Note: every value here is a machine-learned estimate of the named method's result; none was calculated or measured. Some random noise has been added.

With ML-predicted HSE, the binding energy (positive if they attract) (between neutral defects) for the Ta interstitial complexed with As replacing Ca in CaF2 (Fm-3m, cubic) is 3.6 eV.
The ML-predicted r²SCAN result for the work of separation (relaxed separated slabs minus the joined interface, per unit area, with the impurity on its preferred side) of the Au (001)-on-MgO (001) interface carrying Al at a dose of 3.8e14 cm^-2 (remark: not checked against measurements) is 0.5 J/m^2.
We report the ML-predicted HSE binding energy (positive if they attract) (between neutral defects) for a pair made of a H interstitial defect and a W atom occupying a Ga lattice site in gallium antimonide-I as about 1.7 eV.
Evaluating the interface segregation energy for interstitial O at the junction of Cr and Ge (111) (remark: an idealized interface) with ML-predicted r²SCAN gives -0.8 eV.
In the ML-predicted HSE description of vanadium on the Si site neighboring Ni on the Ge site in zincblende SiGe (F-43m, alloy in an ordered configuration), the binding energy for neutral pair from neutral constituents (positive if bound) is about 1.5 eV.
Estimated segregation energy for TiAl on Si (001) with In at a site normally held by Si at the interface (remark: an idealized interface) (ML-predicted r²SCAN): -1.1 eV.
The predicted binding energy (positive if they attract) (between neutral defects) for C on S's site next to interstitial S in 2H-MoS2 (P63/mmc), using ML-predicted HSE, is 2.7 eV.
With the ML-predicted HSE functional, the neutral-interstitial binding energy for Cr at an interstitial site attached to a monovacancy with one Zn substituted in its first shell in diamond-cubic Ge (Fd-3m) works out to 3.0 eV.
The ML-predicted r²SCAN+rVV10 result for the relaxed adhesion energy (work per area to split the interface, minimized over which surface keeps the impurity) of Cu (111) on Ti$_{2}$N (111) with B at 9.3 atoms per nm² where the two meet (remark: this method has passed no lab check, and failed one on pairs that react) is 3.6 J/m^2.
The ML-predicted r²SCAN functional places the relaxed work of separation (impurity left on the energetically preferred surface) for an overlayer of Au (111) on zinc blende-type SiC (110) with S at a dose of 6.4e14 cm^-2 at the buried interface (remark: not checked against measurements) at about 0.1 J/m^2.
If you need the interfacial work of separation (both surfaces relaxed, impurity retained by the one that binds it more strongly) for In (101) in contact with Ta$_{2}$O$_{5}$ (111) across an interface containing B at a dose of 8.0e14 cm^-2 (remark: not checked against measurements), ML-predicted r²SCAN gives 0.7 J/m^2.
